Q: What does ML-r2SCAN meta-GGA give for HfThAg4 intermetallic (P4/mmm)?
A: The optical reflectivity R at 450 nm is 52.1 %.

Q: What does ML-r2SCAN meta-GGA give for Ca4AlGa12Os intermetallic (R3)?
A: The optical reflectivity R at 450 nm is 61.8 %.

Task: estimate the ML-r2SCAN meta-GGA result for Ir2CuV intermetallic (I4/mmm).
Answer: optical reflectivity R at 450 nm 64.4 %

Q: What does ML-r2SCAN meta-GGA give for ScPt2Si3 (scandium platinum silicide) (C2/m)?
A: The optical reflectivity R at 450 nm is 46.9 %.